Surrogate-model predictions

Task: estimate the ML-predicted r²SCAN+rVV10 result for a KBr(100) [Fm-3m]/Ta2O5(110) [C2/c] junction.
Answer: work of separation per unit area 0.6 J/m2

Task: estimate the ML-predicted r²SCAN+rVV10 result for P4/mmm FePt(101) on I4/mcm Pt3Ge(101).
Answer: work of separation per unit area 3.54 J/m2

Task: estimate the ML-predicted r²SCAN+rVV10 result for an Ir(110) [Fm-3m]/Th2N2Te(102) [I4/mmm] junction (remark: this method failed a lab check: work of separation).
Answer: work of separation per unit area 2.26 J/m2

Task: estimate the ML-predicted r²SCAN+rVV10 result for a W(111) [Pm-3n]/CuAu(110) [P4/mmm] junction.
Answer: work of separation per unit area 4.2 J/m2

Task: estimate the ML-predicted r²SCAN+rVV10 result for a Ti2GaN(0001) [P63/mmc]/ErMg(110) [Pm-3m] junction.
Answer: work of separation per unit area 3.11 J/m2

Q: What does ML-predicted r²SCAN+rVV10 give for a Co2AlSi2(0001) [P-3m1]/BaTe(100) [Fm-3m] junction (remark: this method failed a lab check: work of separation)?
A: The work of separation per unit area is 0.67 J/m2.

Q: What does ML-predicted r²SCAN+rVV10 give for Pm-3m YAg(111) on Pnma ZrGe(010)?
A: The work of separation per unit area is 2.32 J/m2.

Task: estimate the ML-predicted r²SCAN+rVV10 result for a FePd(101) [P4/mmm]/Al(100) [Fm-3m] junction.
Answer: work of separation per unit area 3.73 J/m2

Task: estimate the ML-predicted r²SCAN+rVV10 result for Zn(0001) on Mo2C(110) (remark: this method has passed no lab check, and failed one on pairs that react).
Answer: interface separation energy 3.14 J/m2

Q: What does ML-predicted r²SCAN+rVV10 give for a PbTiO3(110) [Pm-3m]/TiS3(001) [P21/m] junction?
A: The work of separation per unit area is 0.34 J/m2.

Task: estimate the ML-predicted r²SCAN+rVV10 result for an YPd3(100) [Pm-3m]/Ho2O2Se(01-11) [P-3m1] junction (remark: this method failed a lab check: work of separation).
Answer: work of separation per unit area 1.71 J/m2

Q: What does ML-predicted r²SCAN+rVV10 give for a Li(100) [Im-3m]/InBO3(10-14) [R-3c] junction (remark: this method failed a lab check: work of separation)?
A: The work of separation per unit area is 1.77 J/m2.

Task: estimate the ML-predicted r²SCAN+rVV10 result for a MoO2(100) [P21/c]/ZnF2(101) [P42/mnm] junction (remark: this method failed a lab check: work of separation).
Answer: work of separation per unit area 2.56 J/m2

Task: estimate the ML-predicted r²SCAN+rVV10 result for a TiAlN2(001) [P4/mmm] [rock salt (100)]/ZrRu(100) [Pm-3m] junction.
Answer: work of separation per unit area 3.73 J/m2

Q: What does ML-predicted r²SCAN+rVV10 give for Sc(0001) on PdSi(011) (remark: this method has passed no lab check, and failed one on pairs that react)?
A: The interface separation energy is 3.85 J/m2.

Task: estimate the ML-predicted r²SCAN+rVV10 result for a Ru(0001) [P63/mmc]/MgB2(10-10) [P6/mmm] junction.
Answer: work of separation per unit area 4.87 J/m2

Task: estimate the ML-predicted r²SCAN+rVV10 result for a Sb(01-15) [R-3m]/Ni3P(101) [I-4] junction.
Answer: work of separation per unit area 1.89 J/m2

Task: estimate the ML-predicted r²SCAN+rVV10 result for La(001) on ThO2(111) (remark: this method failed a lab check: a work of adhesion's change between two substrates).
Answer: interface separation energy 1.28 J/m2

Task: estimate the ML-predicted r²SCAN+rVV10 result for Rh(111) on MgCO3(10−14) (remark: this method failed a lab check: a work of adhesion's change between two substrates).
Answer: interface separation energy 0.64 J/m2

Task: estimate the ML-predicted r²SCAN+rVV10 result for a ZrB12(111) [Fm-3m]/PbSb2O6(11-20) [P-31m] junction (remark: this method failed a lab check: work of separation).
Answer: work of separation per unit area 3.14 J/m2

Task: estimate the ML-predicted r²SCAN+rVV10 result for a HoTl(100) [Pm-3m]/Mo2B(101) [I4/mcm] junction.
Answer: work of separation per unit area 3.79 J/m2

Task: estimate the ML-predicted r²SCAN+rVV10 result for a Ti(0001) [P63/mmc]/HoTl(100) [Pm-3m] junction.
Answer: work of separation per unit area 3.16 J/m2

Q: What does ML-predicted r²SCAN+rVV10 give for a WB2(0001) [P63/mmc]/Zr2Si(101) [I4/mcm] junction?
A: The work of separation per unit area is 4.21 J/m2.

Q: What does ML-predicted r²SCAN+rVV10 give for a Sb2Te(0001) [P-3m1]/ZrSi2(010) [Cmcm] junction?
A: The work of separation per unit area is 1.59 J/m2.

Task: estimate the ML-predicted r²SCAN+rVV10 result for Pm-3m BaSnO3(100) on Pm-3m Ca3PN(100).
Answer: work of separation per unit area 2.36 J/m2

Task: estimate the ML-predicted r²SCAN+rVV10 result for an YSi2(001) [I41/amd]/ZrW2(100) [Fd-3m] junction.
Answer: work of separation per unit area 4.57 J/m2

Q: What does ML-predicted r²SCAN+rVV10 give for Fm-3m La(100) on Pnna GeAsSe(001) (remark: this method failed a lab check: work of separation)?
A: The work of separation per unit area is 2.6 J/m2.

Task: estimate the ML-predicted r²SCAN+rVV10 result for a FeNi3(100) [Pm-3m]/Nb3Si(100) [P42/n] junction.
Answer: work of separation per unit area 4.53 J/m2

Q: What does ML-predicted r²SCAN+rVV10 give for a Ti5Si3(10-11) [P63/mcm]/Rh2P(110) [Fm-3m] junction?
A: The work of separation per unit area is 3.91 J/m2.

Q: What does ML-predicted r²SCAN+rVV10 give for an YRh2(111) [Fd-3m]/CaCl2(110) [Pnnm] junction (remark: this method failed a lab check: work of separation)?
A: The work of separation per unit area is 0.88 J/m2.

Q: What does ML-predicted r²SCAN+rVV10 give for an YGa2(10-11) [P6/mmm]/FePt(001) [P4/mmm] junction?
A: The work of separation per unit area is 3.58 J/m2.

Q: What does ML-predicted r²SCAN+rVV10 give for a W(110) [Im-3m]/VRh3(100) [Pm-3m] junction?
A: The work of separation per unit area is 6.37 J/m2.